Estimated by a model fitted to DFT

Formula, Space group, System, Method, Remark, Result
cubic Sc2O3, Ia-3, C-on-O substitution immediately neighbouring an extra H atom between lattice sites, surrogate HSE06, shallow levels aren't counted, transition level above valence band (-1/-3) 5.22 eV
4H-SiC, -, Si_C-V_Si complex, ML-HSE06, shallow levels aren't counted, transition level above valence band (+1/0) 0.86 eV
α-Al2O3, R-3c, nearest-neighbor pair of Ni substituting for Al and a C_O substitution, ML-predicted HSE06, shallow levels aren't counted, "+1/-1 level, VBM-referenced 3.77 eV"
monoclinic HfO2, -, Sc on the Hf sublattice paired with N substituting for O at nearest-neighbour distance, ML-predicted HSE06, shallow levels aren't counted, position of the +5/+4 level above the VBM 0.36 eV